A fitted model's guesses for possibly hypothetical materials

[ML-DFT (r2SCAN)] Y₂₁HfSc₇N₁₅ (P6₃/mmc, #194): TD = 422 K
[ML-DFT (r2SCAN)] La12Co3In2 (I4/mmm): imaginary permittivity ε″ at 633 nm = 22.7